Surrogate-model predictions for real and hypothetical materials.

ML-DFT (r2SCAN) run on Sr2Pd3PtAs4 (No. 115) finished: elastic constant C44 = 33.0 GPa
ML-DFT (r2SCAN) run on Sc4Ga3Ge (No. 146) finished: elastic constant C44 = 52.1 GPa
ML-DFT (r2SCAN) run on Zr8Ru2N5 (No. 129) finished: elastic constant C44 = 106.4 GPa
ML-DFT (r2SCAN) run on Sr2Ca6Zn3Au10 (P4/mmm) finished: elastic constant C44 = 17.8 GPa